Estimated by a model fitted to DFT

estimated r²SCAN+rVV10 gives the Sn(101) (I4₁/amd)/Ta₂N(11-2-1) (P-31m) interface an interface separation energy of 2.39 J m⁻².
estimated r²SCAN+rVV10 gives the ZnAl₂O₄(001) (spinel structure)–Pd(001) interface (remark: this method failed a lab check: a work of adhesion's change between two substrates) a work of interfacial separation per unit area of 1.2 J m⁻².
estimated r²SCAN+rVV10 gives the TiSi-ended Ti₅Si₃(0001) (Mn5Si3 structure)–Cd(0001) interface (remark: this method has passed no lab check, and failed one on pairs that react) a work of interfacial separation per unit area of 1.78 J m⁻².
estimated r²SCAN+rVV10 gives the AuSn(0001) (P6₃/mmc)/In(101) (I4/mmm) interface an interface separation energy of 1.87 J m⁻².
estimated r²SCAN+rVV10 gives the Ni₃Ge(111) (Pm-3m)/BaNbO₃(111) (Pm-3m) interface an interface separation energy of 2.98 J m⁻².
estimated r²SCAN+rVV10 gives P4/mbm YB4(001) on R-3 Mo3Te4(10-11) an interface separation energy of 2.05 J m⁻².
estimated r²SCAN+rVV10 predicts that P4132 Nb3Al2C(110) on P21/m ZrTe3(001) has an interface separation energy of 1.63 J m⁻².
estimated r²SCAN+rVV10 predicts that the LuVO₄(100) (I4₁/amd)/ZrSiO₄(100) (I4₁/amd) interface has an interface separation energy of 2.06 J m⁻².